Values estimated by a neural network for possibly hypothetical materials:

With ML-r2SCAN+rVV10, we obtain for trigonal Nd2O2Se(0001)/tetragonal BiOF(001) (remark: this method failed a lab check) a work of separation W_sep of 0.86 J/m². Calculations on hexagonal Re(0001)/orthorhombic BaGeO3(001), fit 2 with ML-r2SCAN+rVV10 (remark: this method failed a lab check) yield a work of separation W_sep of 0.95 J/m².